Machine-learning estimates, not calculations

Sr(111)/YB$_{6}$(111) interface by ML-r²SCAN+rVV10 (remark: this method has passed no lab check, and failed one on pairs that react) => work of separation 1.32 J m⁻²
cubic LaMg(100)/orthorhombic K$_{2}$PtS$_{2}$(011) by ML-r²SCAN+rVV10 (remark: this method failed a lab check: work of separation) => work of separation 0.73 J m⁻²
I-43d Y2C3(110) on P6/mmm SrPd5(10-10) by ML-r²SCAN+rVV10 => work of separation 3.64 J m⁻²
Im-3m Mo(100) on Fd-3m LiGa(100) by ML-r²SCAN+rVV10 => work of separation 3.66 J m⁻²
cubic V$_{3}$Sb(110)/cubic MgTe$_{2}$(110) by ML-r²SCAN+rVV10 (remark: this method failed a lab check: work of separation) => work of separation 3.53 J m⁻²
Pm-3m HoTl(111) on Cmcm ScGe2(010) by ML-r²SCAN+rVV10 => work of separation 2.28 J m⁻²
P63/mcm Y5Si3(0001) on Fm-3m Pt(111) by ML-r²SCAN+rVV10 => work of separation 3.95 J m⁻²
cubic ZnS(110)/orthorhombic ThSe$_{2}$(100) by ML-r²SCAN+rVV10 => work of separation 0.26 J m⁻²
R-3m Sr3V2O8(0001) on P21 Te2O5(10-1) by ML-r²SCAN+rVV10 => work of separation 0.71 J m⁻²
Im-3m Cs(110) on P4/mbm Hf3Ge2(110) by ML-r²SCAN+rVV10 => work of separation 0.91 J m⁻²
hexagonal Be(0001)/spinel Mg$_{2}$GeO$_{4}$(111) by ML-r²SCAN+rVV10 (remark: this method failed a lab check: work of separation) => work of separation 2.09 J m⁻²
fcc Co(111)/tetragonal Ba$_{2}$OTe(001) by ML-r²SCAN+rVV10 (remark: this method failed a lab check: work of separation) => work of separation 0.75 J m⁻²